Approximate values from a learned model for possibly hypothetical materials

1. tetragonal Sc2ReO5(211) surface in #87: ML-DFT (r2SCAN) surface energy 1.13 J/m2
2. TiNiRhIn in I-4m2, (213) surface: ML-DFT (r2SCAN) surface energy 1.85 J/m2
3. tetragonal ThMn2Sn2(001) surface in #129: ML-DFT (r2SCAN) surface energy 1.10 J/m2
4. Ba2TaO5 in P1, (011) surface: ML-DFT (r2SCAN) surface energy 0.60 J/m2
5. hexagonal Pd (palladium) in #194, (21-30) slab: ML-r2SCAN+rVV10 surface energy 2.02 J/m2
6. orthorhombic MnSeO4 (manganese selenate) in #62, (001) slab: ML-r2SCAN+U+rVV10 surface energy 0.61 J/m2
7. cubic PbTiO3 (lead titanate) in #221, (211) slab: ML-DFT (r2SCAN) surface energy 0.77 J/m2
8. orthorhombic TiO2 (titanium dioxide) in #29, (010) slab: ML-DFT (r2SCAN) surface energy 1.18 J/m2
9. Zr4Sb3As3Ir7 in Pmmm, (011) surface: ML-DFT (r2SCAN) surface energy 1.26 J/m2
10. K2PtH4 in P42/mnm, (301) surface: ML-DFT (r2SCAN) surface energy 0.23 J/m2
11. tetragonal NaAlGe(114) surface in #129: ML-DFT (r2SCAN) surface energy 0.51 J/m2
12. orthorhombic ordered Ba0.625Sr0.375Si2(001) surface in #62: ML-DFT (r2SCAN) surface energy 0.52 J/m2
13. triclinic Sn7PtIn32Se24(001) surface in #1: ML-r2SCAN+rVV10 surface energy 0.43 J/m2
14. triclinic KAlSiSe4(001) surface in #2: ML-r2SCAN+rVV10 surface energy 0.18 J/m2
15. tetragonal ordered KNa11Ta1.5Nb1.5BiO16(110) surface in #81: ML-DFT (r2SCAN) surface energy 0.67 J/m2
16. trigonal Sc7MnC10(0001) surface in #162: ML-r2SCAN+rVV10 surface energy 1.89 J/m2